Zn on an Al₂O₃ substrate, with 7 interfacial O atoms per nm²
functional: ML-r²SCAN
remark: a learned potential made the glass
unrelaxed work of separation: 2.8 J/m²

crystalline Ta₃Ni on an Al₂O₃ substrate
functional: ML-r²SCAN
remark: a learned potential made the glass
unrelaxed work of separation: 3.3 J/m²

Ti₃Ni on a SiO₂ substrate
functional: ML-r²SCAN
remark: a learned potential made the glass
unrelaxed work of separation: 3.0 J/m²

NiTi on a ZrO₂ substrate, with 4.5 interfacial O atoms per nm²
functional: ML-r²SCAN
remark: a learned potential made the glass
unrelaxed work of separation: 4.0 J/m²

crystalline Sc3Zr on amorphous ZrO2
functional: ML-r²SCAN
remark: a learned potential made the glass
unrelaxed work of separation: 5.0 J/m²

crystalline ScTaN₂ on a HfSiO₄ substrate, with 2 interfacial O atoms per nm²
functional: ML-r²SCAN
remark: a learned potential made the glass
unrelaxed work of separation: 2.7 J/m²

Ru₃Be on a HfSiO₄ substrate, with 2 interfacial O atoms per nm²
functional: ML-r²SCAN
remark: a learned potential made the glass
unrelaxed work of separation: 1.5 J/m²

PtW on a HfO₂ substrate
functional: ML-r²SCAN
remark: a learned potential made the glass
unrelaxed work of separation: 2.4 J/m²